Estimates, from a fitted model

# ML-estimated ΔH_f [eV/atom]; ML-estimated shear modulus [GPa]; ML-estimated linear thermal expansivity [×10⁻⁶ K⁻¹]; ML-estimated characteristic Debye temperature [kelvins]; ML-estimated T_m [K]
CuI₂, -0.23 8.8 23.0 130 649
Ca3As2O8, -2.61 41.7 12.6 450 1796
CoH₀.₂₆₄Li₀.₃₉₆O₂, -1.44 56 13.2 480 1300
Cd0.93Mn0.07O, -1.37 46.2 12.3 340 1488
CoCl₃ [P6₃/m, hexagonal], -0.86 12.6 24.6 220 494
AgS2Tl3, -0.30 9.6 21.0 120 765
Cs₄P₂O₇ [C2/m, monoclinic], -2.55 11.7 25.6 200 1084
Ag₂Ga, -0.05 29.2 22.0 240 790
Nb₅Ni₂, -0.12 73 8.7 350 1741
K₉BiF₆S₃, -2.21 14.2 30.7 250 993
FeTe₅AgTl₂, -0.18 9.9 18.1 120 742
Co₂O₃, -1.27 113 8.1 620 1777
Mg3Al2Pb, -0.12 33.4 15.9 340 894
Sr2CdN2, -0.55 36.3 13.8 310 1414
MnLu₂O₄, -3.35 63 6.8 380 2239
Pd₃Ge₄, -0.40 40.8 14.0 280 966